| Compound | Symmetry | Functional | Remark | Largest local spin moment inside an integration sphere [μB] |
|---|---|---|---|---|
| orthorhombic FePdSn | Pmmn | ML-r2SCAN | - | 2.91 |
| triclinic Ca₃Mn₄Fe₄SnO₁₆ | P1̄ | ML-r²SCAN+U | - | 3.96 |
| Sm6Cr3Fe4O19 | P21 | ML-r²SCAN+U | 4f moments left out | 3.93 |
| orthorhombic Co₅CuAl₆ | Cmmm | ML-r2SCAN | - | 0.81 |
| Ce3(PO4)4 | P1 | ML-r²SCAN+U | - | 0.80 |
| monoclinic Nb₂Mn₃B₂ | C2/m | ML-r2SCAN | - | 2.36 |
| orthorhombic WCo₆Al₅ | Cmmm | ML-r2SCAN | - | 0.96 |
| monoclinic Nb₅VRu₄ | C2/m | ML-r2SCAN | - | 1.08 |
| hexagonal Ce₂Fe₃K₉As₇ | P6̄ | ML-r2SCAN | - | 3.08 |
| trigonal Fe₃Sb₂O₄Cl₄ | P3m1 | ML-r²SCAN+U+rVV10 | - | 3.43 |
| hexagonal TiPtVGa | P6̄m2 | ML-r2SCAN | - | 1.85 |
| orthorhombic CdNiPdSe₄ | Imma | ML-r²SCAN+U | - | 1.34 |
| Ti4ZnNi4Pd3 | P2/m | ML-r2SCAN | - | 0.41 |
| rhombohedral Cr₂GeVS₆ | R3 | ML-r2SCAN | - | 2.69 |
| α-Co₂Si | - | ML-r2SCAN | - | 1.08 |
| TaVO4 | P2/c | ML-r²SCAN+U | - | 1.52 |
| monoclinic CoTa₂O₆ | C2/c | ML-r²SCAN+U | - | 2.55 |
| MnZrSnO6 | P42nm | ML-r²SCAN+U | - | 2.65 |
| CsNiAlF6 | P-1 | ML-r²SCAN+U | - | 1.73 |
| orthorhombic La₂CuSn₄ | Amm2 | ML-r2SCAN | - | 0.25 |
| rhombohedral Ca₂PdIr | R3m | ML-r²SCAN+rVV10 | - | 0.20 |
| monoclinic V₄CrGa | C2/m | ML-r2SCAN | - | 1.76 |
| tetragonal TiNiZn | I4mm | ML-r2SCAN | - | 0.50 |
| tetragonal CoZr₂S₄ | P4̄m2 | ML-r2SCAN | - | 1.72 |
| trigonal Ta₂CdGa₃Ni₉ | P3̄m1 | ML-r2SCAN | - | 0.25 |
| orthorhombic Ni₂IrSi | Pmm2 | ML-r2SCAN | - | 0.47 |
| Sr2Fe2NiBPt6 | Pm | ML-r2SCAN | - | 3.18 |
| orthorhombic V₂RePt₃ | Cmmm | ML-r2SCAN | - | 1.33 |
| monoclinic Ca₂Co₂Ge₂C | C2/m | ML-r2SCAN | - | 0.77 |
| Cs2CrVBr6 | C2/m | ML-r²SCAN+U+rVV10 | - | 3.37 |
| monoclinic ZnFe₂(AsO₄)₂ | P2₁ | ML-r²SCAN+U | - | 3.40 |
| orthorhombic W₂IrPt | Pmmn | ML-r2SCAN | - | 0.36 |